# ML estimates (not first-principles results)

- Ru5Si2Al in I4/mcm, Al and Si on each other's sites, charge: 0: ML-r²SCAN energy to exchange two nearby atoms 0.04 eV
- Li2Al2SeS3 in C2, (101) surface: ML-r²SCAN surface energy 0.64 J/m²
- Cu2BeSrTe4 in I-4, tetragonal: ML-HSE06+D3 estimated band gap 0.00 eV
- MnIrBr6(011) surface in Pccm, orthorhombic: ML-r²SCAN work function 6.40 eV
- RbAuPaSeN2 in Cmcm: ML-HSE estimated band gap 0.00 eV
- NbSnSbO6 in P3m1: ML-r²SCAN bulk modulus 84 GPa
- ScUIBr3Cl2 in P-1, triclinic: ML-r2SCAN+rVV10 estimated band gap 0.79 eV
- K2SrNi(NO2)6 in Fm-3, cubic: ML-HSE estimated band gap 3.99 eV
- Sr2Ag2BiAs in Pmmn, orthorhombic: ML-r2SCAN+rVV10 estimated band gap 0.00 eV
- W2ZrN4 in Pnma, orthorhombic: ML-r2SCAN+rVV10 energy of formation -1.01 eV per atom
- cubic NdSe(100) on a monoclinic Ba2Bi2O5(100) substrate: ML-r2SCAN+rVV10 (remark: this method failed a lab check) work of separation 1.11 J/m²
- Th8V3IrS4 in R-3m, rhombohedral, vanadium–iridium anti-site defect pair, charge: 0: ML-r2SCAN+rVV10 energy to exchange two nearby atoms 0.19 eV
- Ni3In2Se2 in R-3m: ML-r²SCAN resistivity at 300 K 35.1 μΩ cm
- FeNiIn in F-43m: ML-r²SCAN energy of formation 0.06 eV per atom
- Ba5Sb4 in Cmce, orthorhombic, carbon atom occupying an antimony lattice site: ML-r2SCAN+rVV10 with HSE06 band edges (remark: further charges may be stable) transition level above valence band (0/-1) 0.43 eV
- HfSbO3F3 in Pnma, orthorhombic: ML-r²SCAN bulk modulus 97 GPa
- KHgMo2I2Br11 in C2/m: ML-r2SCAN+U+rVV10 and PBEsol+U static permittivity 12.0
- amorphous indium zinc tungsten oxide (In0.51Zn0.43W0.06O1.375): ML-r2SCAN with HSE06's shift (remark: a learned potential made the glass; this method failed a lab check) estimated Tauc gap 2.40 eV
- Mo6H6ClO2PSn in P-1, triclinic: ML-r2SCAN+rVV10 bulk modulus 45.8 GPa
- CaIrV2O8 in C2/m, monoclinic: ML-r²SCAN hole mass 4.4 m_e
- Sc4NbTeAuSe7(001) surface in P1, triclinic: ML-r²SCAN work function 5.03 eV
- amorphous Zr-doped GeO2 (2 cation % Zr): ML-r2SCAN+rVV10 (remark: a learned potential made the glass) density 3.61 g/cm³
- Hf5Be2B6Pb2 in C2/m, monoclinic: ML-r²SCAN bulk modulus 106 GPa
- DyTiO3Cl(100) surface in C2/m, monoclinic: ML-r2SCAN+rVV10 surface energy 0.49 J/m²